Q: What does ML-r2SCAN give for Ba2InGe [P21/m]?
A: The Im ε_inter at ħω = 0.5 eV is 7.9.

Task: estimate the ML-r2SCAN result for Zr5Ti2Al2W2 [Cm].
Answer: Im ε_inter at ħω = 0.5 eV 83

Q: What does ML-r2SCAN give for BaSrLaGeSe4 [#99]?
A: The Im ε_inter at ħω = 0.5 eV is 2.53.

Q: What does ML-r2SCAN give for Sc4Au3Si [#25]?
A: The Im ε_inter at ħω = 0.5 eV is 59.

Q: What does ML-r2SCAN give for Cu5Pd2Sn [#139]?
A: The Im ε_inter at ħω = 0.5 eV is 81.

Task: estimate the ML-r2SCAN result for Mg8Bi6Ir16Rh3 [#160].
Answer: Im ε_inter at ħω = 0.5 eV 65

Q: What does ML-r2SCAN give for Sr2Ir3BiSn4 [P-4m2]?
A: The Im ε_inter at ħω = 0.5 eV is 64.

Task: estimate the ML-r2SCAN result for AgPt2Rh3Se8 [R3m].
Answer: Im ε_inter at ħω = 0.5 eV 23.2

Q: What does ML-r2SCAN+rVV10 give for Ba3Ni2As4 [#12]?
A: The Im ε_inter at ħω = 0.5 eV is 18.1.

Q: What does ML-r2SCAN+rVV10 give for In4Bi2C [#139]?
A: The Im ε_inter at ħω = 0.5 eV is 62.

Task: estimate the ML-r2SCAN result for Sr2Ni4PdPt3 [#115].
Answer: Im ε_inter at ħω = 0.5 eV 69

Task: estimate the ML-r2SCAN result for Cu6Ge2Te4Se3S [R-3].
Answer: Im ε_inter at ħω = 0.5 eV 19.9

Q: What does ML-r2SCAN give for IrPt2 [#164]?
A: The Im ε_inter at ħω = 0.5 eV is 208.

Q: What does ML-r2SCAN give for IrPd2 [#164]?
A: The Im ε_inter at ħω = 0.5 eV is 183.

Task: estimate the ML-r2SCAN result for BaNiGeN [#129].
Answer: Im ε_inter at ħω = 0.5 eV 12.6

Task: estimate the ML-r2SCAN result for AlInFe3SnIr2Rh [#63].
Answer: Im ε_inter at ħω = 0.5 eV 46

Q: What does ML-r2SCAN give for Sm3Zr6C2N [I-4m2]?
A: The Im ε_inter at ħω = 0.5 eV is 61.

Task: estimate the ML-r2SCAN result for LaIrAl4Ga2 [#123].
Answer: Im ε_inter at ħω = 0.5 eV 49

Task: estimate the ML-r2SCAN result for Ga3Sn [#12].
Answer: Im ε_inter at ħω = 0.5 eV 129

Task: estimate the ML-r2SCAN result for Ti3V3Sb2C [#139].
Answer: Im ε_inter at ħω = 0.5 eV 57

Q: What does ML-r2SCAN give for SrCuGa2Al [#119]?
A: The Im ε_inter at ħω = 0.5 eV is 35.8.

Q: What does ML-r2SCAN+rVV10 give for ZnLaCu2Sb2 [#164]?
A: The Im ε_inter at ħω = 0.5 eV is 11.9.

Q: What does ML-r2SCAN give for Ti3ZrGa5 [P-62m]?
A: The Im ε_inter at ħω = 0.5 eV is 48.

Task: estimate the ML-r2SCAN result for Li4Pd3Ga [#160].
Answer: Im ε_inter at ħω = 0.5 eV 60